Compound & Space group & System & Method & Migration energy ΔEm [eV] \\
\hline
orthorhombic Mn3Nb2Al10Pt & Amm2 & vacancy-mediated aluminum self-diffusion, path: the easiest & ML-r2SCAN on a learned potential's paths & 0.5 \\